# Predictions of a model fitted to DFT for real and hypothetical materials (not first-principles results)

ML-r²SCAN+U and HSE06 run on Ti₈Co₈S₃O₂₁ (space group P2/c, monoclinic) finished: band center of the strongest IR absorption = 435 1/cm
ML-r2SCAN meta-GGA run on β-AlF₃ finished: band center of the strongest IR absorption = 626 1/cm